## orthorhombic Ti$_2$VMo in Immm
ML-revTPSS results
heat of formation: -0.03 eV/atom

## YIr on a Ga$_2$AsSb (110) substrate
ML-DFT (r2SCAN) results
interface energy per unit area: -0.23 J/m^2

## face-centered cubic Al, dilute-limit Y incorporation
ML-DFT (r2SCAN) results
solution energy relative to the elemental solute: -0.67 eV

## trigonal Ni$_2$ZnGa$_2$ in P$\bar{3}$m1
ML-DFT (PBEsol) results
shear modulus: 64 GPa